{"compound": "Ga3Mn5", "space_group": "Cmmm", "method": "ML-r2SCAN", "DOS at EF [per eV per atom]": 0.54}
{"compound": "Ac5Sc3MnRh6", "space_group": "P-1", "method": "ML-r2SCAN", "DOS at EF [per eV per atom]": 0.56}
{"compound": "Sc13SiTe4Se7", "space_group": "I-4", "method": "ML-r2SCAN+rVV10", "DOS at EF [per eV per atom]": 0.52}
{"compound": "Nd6P5F", "space_group": "C2/m", "method": "ML-r2SCAN+rVV10", "DOS at EF [per eV per atom]": 0.27}
{"compound": "AlNiPd4", "space_group": "P-62m", "method": "ML-r2SCAN", "DOS at EF [per eV per atom]": 0.54}
{"compound": "Y4GaSe2", "space_group": "Cmcm", "method": "ML-r2SCAN", "DOS at EF [per eV per atom]": 0.61}
{"compound": "Zn2Ba3Ge3", "space_group": "Cmcm", "method": "ML-r2SCAN", "DOS at EF [per eV per atom]": 0.071}
{"compound": "W6FePt", "space_group": "P321", "method": "ML-r2SCAN", "DOS at EF [per eV per atom]": 0.56}
{"compound": "AlIrRhMg", "space_group": "F-43m", "method": "ML-r2SCAN", "DOS at EF [per eV per atom]": 0.26}
{"compound": "PtErTa2", "space_group": "P42/mmc", "method": "ML-r2SCAN", "DOS at EF [per eV per atom]": 0.70}
{"compound": "SiNi2Pd8Ru6Se5", "space_group": "P1", "method": "ML-r2SCAN", "DOS at EF [per eV per atom]": 0.51}
{"compound": "Sc2SiS", "space_group": "Cmcm", "method": "ML-r2SCAN", "DOS at EF [per eV per atom]": 0.45}